Output of a DFT surrogate for real and hypothetical materials (not first-principles results)

At the ML-r2SCAN level, amorphous Si73Al27 oxynitride with 6% N (remark: a learned potential made the glass) shows a static dielectric constant of 4.82. According to ML-r2SCAN, Al$_{0.57}$Y$_{0.31}$Si$_{0.12}$O$_{1.56}$ glass (remark: a learned potential made the glass) has a static dielectric constant of 10.8. At the ML-r2SCAN level, Mg$_{0.45}$Si$_{0.27}$B$_{0.15}$Zr$_{0.13}$O$_{1.475}$ glass (remark: a learned potential made the glass) shows a static dielectric constant of 8.9. At the ML-r2SCAN level, Nb$_{0.57}$Ga$_{0.29}$La$_{0.14}$O$_{2.07}$ glass (remark: a learned potential made the glass) shows a static dielectric constant of 18.6. At the ML-r2SCAN level, Sn$_{0.73}$Zn$_{0.16}$Ti$_{0.11}$O$_{1.84}$ glass (remark: a learned potential made the glass) shows a static dielectric constant of 15.5. At the ML-r2SCAN level, Ta$_{0.86}$Si$_{0.14}$O$_{2.43}$ glass (remark: a learned potential made the glass) shows a static dielectric constant of 15.6. According to ML-r2SCAN, La$_{0.44}$Zn$_{0.41}$B$_{0.15}$O$_{1.295}$ glass (remark: a learned potential made the glass) has a static dielectric constant of 18.5. According to ML-r2SCAN, Ge$_{0.36}$Sb$_{0.15}$Te$_{0.49}$ glass (remark: a learned potential made the glass) has a static dielectric constant of 37.4. At the ML-r2SCAN level, Ge$_{0.22}$Sb$_{0.13}$Te$_{0.57}$Se$_{0.08}$ glass (remark: a learned potential made the glass) shows a static dielectric constant of 30.4. At the ML-r2SCAN level, amorphous Ti59Ta32Nb9 oxide (remark: a learned potential made the glass) shows a static dielectric constant of 25.7. At the ML-r2SCAN level, amorphous Ca51Al38Si11 oxide (remark: a learned potential made the glass) shows a static dielectric constant of 10.3. At the ML-r2SCAN level, Mg$_{0.53}$Si$_{0.39}$B$_{0.08}$O$_{1.43}$ glass (remark: a learned potential made the glass) shows a static dielectric constant of 7.20. According to ML-r2SCAN, Si$_{0.66}$Sr$_{0.34}$O$_{1.66}$ glass (remark: a learned potential made the glass) has a static dielectric constant of 7.38. At the ML-r2SCAN level, B$_{0.57}$Ge$_{0.21}$W$_{0.18}$Al$_{0.04}$O$_{1.875}$ glass (remark: a learned potential made the glass) shows a static dielectric constant of 5.19. According to ML-r2SCAN, amorphous Si42Co39B19 oxide (remark: a learned potential made the glass) has a static dielectric constant of 5.91. According to ML-r2SCAN, Hf$_{0.79}$Si$_{0.11}$Li$_{0.1}$O$_{1.85}$ glass (remark: a learned potential made the glass) has a static dielectric constant of 16.4. According to ML-r2SCAN, amorphous In27Se35Te38 (remark: a learned potential made the glass) has a static dielectric constant of 24.4. At the ML-r2SCAN level, Sb$_{0.05}$Te$_{0.18}$S$_{0.77}$ glass (remark: a learned potential made the glass) shows a static dielectric constant of 10.7. According to ML-r2SCAN, Al$_{0.64}$Sc$_{0.2}$Ba$_{0.16}$O$_{1.42}$ glass (remark: a learned potential made the glass) has a static dielectric constant of 11.1. According to ML-r2SCAN, amorphous Al41Te37Co22 oxide (remark: a learned potential made the glass) has a static dielectric constant of 12.4. At the ML-r2SCAN level, TaSiBO$_x$N$_y$ glass (Ta:Si:B = 47:28:25, O:N = 51:49) (remark: a learned potential made the glass) shows a static dielectric constant of 13.3. At the ML-r2SCAN level, Bi$_{0.6}$Si$_{0.29}$W$_{0.11}$O$_{1.81}$ glass (remark: a learned potential made the glass) shows a static dielectric constant of 18.4. According to ML-r2SCAN, LaZrO$_x$N$_y$ glass (La:Zr = 59:41, O:N = 75:25) (remark: a learned potential made the glass) has a static dielectric constant of 26.6. According to ML-r2SCAN, amorphous Ta61Mo22Al17 oxide (remark: a learned potential made the glass) has a static dielectric constant of 14.8.